Estimates, from a fitted model

Each compound, then its ML-estimated highest phonon frequency [cm⁻¹]
Rb4ZnP2 (R-3m, #166) is 398
AgBrF6 is 597
Sr11Ga14O32 is 776
Li2Cd(SO4)2 is 1218
Cs2HMn(CN)6 is 2678
NiGe0.4Re0.6S is 427
TbNb6Si6 is 469
AlPbO3 is 683
Eu1.95Be0.05H6Mg is 1411
Ca0.81Sr0.19CuO2 is 602
AgOSiV is 568
SrPt(AsO4)2 is 901
KLaSnPd2Se6 is 260
PdBr is 239
Ta0.9Ru0.1SbO4 is 913
YMnSe2N3F5 is 1081
K0.99Ca0.02FeMn0.01Zn0.01S1.98 is 405
KNi0.4Sn1.6O4 is 765
LiSnN is 615
Na4TaRhO6 is 681
TeTiO4 is 875
Ge0.94Pb0.06 (Fd-3m, #227) is 294
Sr2Fe0.47Cu0.5Te0.9212W0.0188O6 is 761
NbTe4Ru is 265
KHf2AsSe6 is 275
KSb(GeO3)3 (P-6c2, #188) is 956
Lu6WO12 is 808
NaCr(SnO3)2 is 762
Nd6Ge4O17 is 803
Zr10Al6Ir is 363
LiZn(SiO3)2 is 1078
TaCoO4 is 883